Machine-learning estimates, not calculations

Interstitial Cl next to interstitial H in monoclinic ZrO2 (P21/c) was studied in ML-HSE06 hybrid DFT, where its pair binding energy ((Clᵢ-Hᵢ)⁺¹ from Clᵢ⁰ + Hᵢ⁺¹, isolated defects minus complex) equals 0.31 eV. Within ML-predicted HSE06 hybrid DFT, the complex formed by Cu on the Hf site and Ba on the Hf site (Cu_Hf–Ba_Hf) in monoclinic HfO₂ is found to have a pair binding energy ((Ba_Hf-Cu_Hf)⁻³ from Ba_Hf⁻² + Cu_Hf⁻¹, isolated defects minus complex) of 1.07 eV. The complex formed by Pd on the C site and Mg on the C site (Pd_C–Mg_C) in 4H-CSi was studied in surrogate HSE06 hybrid DFT, where its pair binding energy ((Mg_C-Pd_C)⁻² from Mg_C⁻² + Pd_C⁰, isolated defects minus complex) equals 0.88 eV. Within ML-HSE06 hybrid DFT, Si on O's site next to interstitial Na in θ-Al2O3 (C2/m) is found to have a pair binding energy ((Si_O-Naᵢ)⁺⁵ from Si_O⁺⁴ + Naᵢ⁺¹, isolated defects minus complex) of -1.44 eV. Within ML-HSE06 hybrid DFT, the complex formed by Cu on the Zn site and C on the O site (Cu_Zn–C_O) in OZn is found to have a pair binding energy ((C_O-Cu_Zn)⁰ from C_O⁰ + Cu_Zn⁰, isolated defects minus complex) of 0.6 eV. I migration by the interstitial mechanism in YF3 (Pnma) (orthorhombic, charge -1) was studied in ML-r2SCAN meta-GGA, where its migration barrier equals 0.96 eV. The complex formed by N at an interstitial site and substitutional S (Nᵢ–S_Ge) in Ge was studied in ML-estimated HSE06 hybrid DFT (remark: shallow levels aren't counted), where its (+1/0) donor level above the valence band equals 0.54 eV. Al on Ge's site next to La on Ge's site in α-quartz GeO2 (P3121) was studied in estimated HSE06 hybrid DFT (remark: shallow levels aren't counted), where its (+1/0) donor level above the valence band equals 1.39 eV.